{"compound": "amorphous Ge29Sn10Te61", "method": "ML-r²SCAN+rVV10", "remark": "a learned potential made the glass", "Young's modulus [GPa]": 24.8}
{"compound": "Ca5Si3 on diamond(111)", "method": "ML-r²SCAN with HSE06 band edges", "remark": "this method failed a lab check", "electron barrier [eV]": 3.99}
{"compound": "C₅H₇Br₂AgN₂O", "space_group": "P2₁/c", "method": "ML-r²SCAN+rVV10", "electron effective mass [m_e]": 4.4}
{"compound": "YGa₆/CdZnTe₂ (001)", "method": "ML-r²SCAN with HSE06 band edges", "remark": "this method failed a lab check", "electron barrier [eV]": 0.37}
{"compound": "Ba₂AtI₃", "space_group": "P4/mmm", "method": "ML-hybrid DFT (HSE06)", "predicted band gap [eV]": 3.90}
{"compound": "Fe₂AsP₃", "space_group": "Pm", "system": "As-site N (N_As), under the most favorable growth conditions for the defect", "method": "ML-r²SCAN with HSE06 band edges", "remark": "further charges may be stable", "formation energy with Fermi level in mid gap [eV]": 3.01}
{"compound": "MgCo₆P₄", "space_group": "P6̄m2", "system": "one cobalt and one magnesium atom with their lattice sites swapped, charge: 0", "method": "ML-DFT (r2SCAN)", "energy to exchange two nearby atoms [eV]": 2.58}
{"compound": "Na₁₅Cr₄Fe₆Br₄₀", "space_group": "Cm", "method": "ML-r²SCAN+U+rVV10", "formation energy [eV/atom]": -1.28}
{"compound": "Hf₂Al₃PbN₃", "space_group": "Fm3̄m", "method": "ML-DFT (r2SCAN)", "formation energy [eV/atom]": -0.96}
{"compound": "Fm-3m Rh2P(111) on P63/m Si3N4(10-10)", "method": "ML-r²SCAN+rVV10 with HSE06 band edges", "remark": "this method failed a lab check", "electron barrier [eV]": 4.15}
{"compound": "Cd₄TeS₃", "space_group": "P4̄3m", "system": "(2 1 0) surface plane", "method": "ML-DFT (r2SCAN)", "adsorption energy of H by r2SCAN [eV]": 0.67}
{"compound": "ML PbI₂ in contact with In (101)", "method": "ML-r²SCAN+rVV10 with HSE06 band edges", "remark": "this method failed a lab check", "electron barrier [eV]": -0.26}
{"compound": "Cu", "system": "isolated Sn solute atom", "method": "ML-DFT (r2SCAN)", "heat of solution from its element [eV]": 0.53}
{"compound": "Ti", "space_group": "P6₃/mmc", "system": "isolated Ir solute atom", "method": "ML-DFT (r2SCAN)", "heat of solution from its element [eV]": -1.36}
{"compound": "SiS₂", "space_group": "P3̄m1", "system": "(101̄2) surface plane, from the bulk band edges", "method": "ML-r²SCAN+rVV10", "ionization potential [eV]": 6.75}
{"compound": "Co₅TlB₂", "space_group": "Immm", "system": "(0 1 1) surface plane", "method": "ML-RPBE", "adsorption energy of N by RPBE [eV]": -0.17}
{"compound": "amorphous Co₅₇Cu₂₃P₂₀", "method": "ML-DFT (r2SCAN)", "remark": "a learned potential made the glass", "formation energy [eV/atom]": -0.06}
{"compound": "amorphous Sb₄₅Se₄₆Zn₉", "method": "ML-r²SCAN+rVV10", "remark": "a learned potential made the glass", "Young's modulus [GPa]": 25.1}
{"compound": "TmAlGa₁₆Ag₁₂", "space_group": "P6/mmm", "method": "ML-DFT (r2SCAN)", "plasma frequency [eV]": 4.85}
{"compound": "CuZn (110)/tetragonal zirconia-type ZrO₂ (001)", "method": "ML-r²SCAN+rVV10 with HSE06 band edges", "electron barrier [eV]": 1.11}
{"compound": "Au₂RuSn", "space_group": "P4/mmm", "method": "ML-DFT (r2SCAN)", "bulk modulus [GPa]": 166}
{"compound": "KTaO₃/NaSbO₃ heterostructure, strained to KTaO₃ (001)", "method": "an ML model of a dielectric-dependent hybrid with spin–orbit coupling", "remark": "this method failed a lab check", "hole barrier from the first layer into the second [eV]": 0.35}
{"compound": "Na₂LaPuO₆", "space_group": "P2₁/c", "system": "at a temperature of 300 K", "method": "ML-r²SCAN+U", "isotopically pure lattice thermal conductivity [W/(m K)]": 1.65}
{"compound": "Fm3̄m Al (111) on a P2₁/c TaON (111̄) substrate", "method": "ML-r²SCAN+rVV10 with HSE06 band edges", "remark": "this method failed a lab check", "electron barrier [eV]": 0.36}
{"compound": "amorphous Ga₁₀Sb₂₉Se₄₉Te₁₂", "method": "ML-r²SCAN+D3", "remark": "a learned potential made the glass", "predicted gap without tail states [eV]": 1.41}
{"compound": "amorphous Te₀.₆₅B₀.₃₅O₁.₈₂₅", "method": "ML-DFT (r2SCAN)", "remark": "a learned potential made the glass", "static dielectric constant": 16.1}
{"compound": "Sc₀.₈In₀.₂O₁.₅ on GaN", "method": "ML-r²SCAN with hybrid band edges", "remark": "a learned potential made the glass; this method failed a lab check", "electron barrier [eV]": 0.73}
{"compound": "amorphous As₃₂Ge₆Te₆₂", "method": "ML-r²SCAN+rVV10", "remark": "a learned potential made the glass", "formation energy [eV/atom]": 0.11}
{"compound": "CaAg₃Al₃", "space_group": "P2₁/m", "method": "ML-DFT (PBEsol)", "resistivity at 300 K [μΩ cm]": 19.7}
{"compound": "ZrYCu", "space_group": "Cmcm", "method": "ML-DFT (r2SCAN)", "shear modulus [GPa]": 36.6}
{"compound": "amorphous Al₀.₆₄Si₀.₂₄Ca₀.₁₂OxNy (N/(N+O) = 0.31)", "method": "ML-r²SCAN with HSE06's shift", "remark": "a learned potential made the glass; this method failed a lab check", "predicted Tauc gap [eV]": 4.97}
{"compound": "Y₂₀B₃CSe₃S₁₂", "space_group": "R3̄m", "method": "ML-DFT (r2SCAN)", "plasma frequency [eV]": 2.80}